# Properties predicted by machine learning for real and hypothetical materials

Compound & Symmetry & Case & Functional & Valence band maximum below the vacuum level [eV] \\
\hline
Gd$_2$O$_7$Ti$_2$ & No. 62 & (010) surface plane, from the bulk band edges & ML-HSE & 6.48 \\
BiO$_4$Y & No. 14 & (102) surface plane, from the bulk band edges & ML-HSE & 7.90 \\
Bi$_4$Gd$_2$O$_{15}$Zr$_3$ & No. 64 & (101) surface plane, from the bulk band edges & ML-r²SCAN & 5.78 \\
BaF$_8$In$_2$Zr & No. 10 & (001) surface plane, from the bulk band edges & ML-r²SCAN & 4.99 \\
B$_6$Ba$_6$FeO$_{18}$Y & No. 2 & (3$\bar{1}$0) surface plane, from the bulk band edges & ML-r2SCAN+U & 5.23 \\
BaS$_2$ & No. 20 & (100) surface plane, from the bulk band edges & ML-HSE & 4.91 \\
F$_{40}$InMg$_7$NiSc$_7$ & No. 2 & (122) surface plane, from the bulk band edges & ML-r²SCAN & 8.61 \\
Na10Al3InAg2O12 & Cm & (310) surface, from the bulk band edges & ML-r²SCAN & 3.92 \\
In2SiTe & I-42d & (110) surface, from the bulk band edges & ML-r²SCAN & 4.96 \\
AlH$_3$ & No. 185 & (10$\bar{1}$0) surface plane, from the bulk band edges & ML-HSE & 7.20 \\
B$_2$MgO$_4$ & No. 142 & (112) surface plane, from the bulk band edges & ML-HSE & 8.32 \\
MnO$_6$Si$_2$Zn & No. 15 & (001) surface plane, from the bulk band edges & ML-r2SCAN+U & 5.92 \\